KTaO₃/NaSbO₃ heterostructure (substrate: K₀.₅Ag₀.₅Ta₀.₇₅Sb₀.₂₅O₃(001)) / an ML model of a dielectric-dependent hybrid + spin-orbit coupling (remark: this method failed a lab check) / band offset VBM(KTaO₃) − VBM(NaSbO₃): 0.40 eV
CaGeO₃/LaSc₀.₇₅Lu₀.₂₅O₃ heterostructure (substrate: PrScO₃(001)) / an ML model of a dielectric-dependent hybrid + spin-orbit coupling (remark: this method failed a lab check) / band offset VBM(CaGeO₃) − VBM(LaSc₀.₇₅Lu₀.₂₅O₃): -0.42 eV
amorphous ScSiYON (18.3 at.% Sc, 16.8 at.% Si, 2.2 at.% Y, 58.9 at.% O and 3.8 at.% N) / an ML model of a learned potential / volumetric mass density: 3.24 g/cm^3
Cu (111)/MoO₃ (100) / ML-r2SCAN+rVV10 (remark: this method failed a lab check) / ideal work of separation: 0.89 J/m²
MgNbFeP3WO17 [P21212] / ML-r2SCAN+U / formation energy: -2.26 eV atom⁻¹
Pd₆LaSi₃ [#14] / ML-r2SCAN / predicted energy gap: 0.00 eV
Mg₃H₅ [#12], (0 0 1) facet / ML-RPBE / H adsorption energy (RPBE): 0.37 eV
TiLa₂₅ [#176] / ML-r2SCAN / r2SCAN plasma frequency: 1.90 eV
H₄Si₃O₄ [#4] / ML-r2SCAN / r2SCAN-calculated ε_inf: 2.34
Ti₃Au/amorphous SiO₂ interface / ML-r2SCAN (remark: a learned potential made the glass) / ideal work of separation with unrelaxed surfaces: 2.15 J/m²
Ti (0001)/Al-terminated LiAlO₂ (101) / ML-r2SCAN+rVV10 (remark: this method failed a lab check) / ideal work of separation: 2.69 J/m²
IrCaF₆ [#3], evaluated at temperature T = 300 K / ML-r2SCAN+U / monoisotopic lattice thermal conductivity: 1.49 W/mK
LaMgRh2 [Fm-3m], (110) surface / ML-r2SCAN / E_ad of S using r²SCAN: -2.78 eV
Y3Ir8Zn [R3m] / ML-r2SCAN / K_0: 218 GPa
Fd-3m LiGa(111) on Pnma YF3(010) / ML-r2SCAN+rVV10 with HSE06 band edges (remark: this method failed a lab check) / n-type Schottky barrier: 2.50 eV
crystalline NbZrN₂/amorphous SiO₂ interface / ML-r2SCAN (remark: a learned potential made the glass) / ideal work of separation with unrelaxed surfaces: 0.79 J/m²
CoAl (110)/BaSi₂O₅ (100) / ML-r2SCAN+rVV10 with HSE06 band edges (remark: this method failed a lab check) / n-type Schottky barrier: 4.07 eV
CdNaCl₃ [#15] / ML-r2SCAN+rVV10 / electron effective mass: 0.44 m₀
Be₂Pt₃Fe [#123], (2 0 1) facet / ML-r2SCAN / surface energy: 2.08 J/m²
Co₄Mn [#87], (0 0 1) facet / ML-r2SCAN / WF: 4.19 eV
Cr (110)/Bi₂O₃ (1̄01) / ML-r2SCAN+rVV10 with HSE06 band edges / n-type Schottky barrier: 1.06 eV
CuBiS₂ [#62], (1 0 2) facet, from the bulk band edges / ML-r2SCAN+rVV10 / ionization potential: 4.82 eV
Ta₁₂BaS₁₆ [#8], (0 1 0) facet / an ML model of the study of adsorption in HSE06 (starting from r2SCAN's structures) / adsorption energy E_ads of CO calculated with the HSE06 hybrid functional: -2.13 eV
amorphous germanium titanium yttrium oxide (Ti/(Ge+Ti+Y) = 0.25, Y/(Ge+Ti+Y) = 0.12) / ML-HSE06 (remark: a learned potential made the glass) / predicted energy gap including band tails: 4.59 eV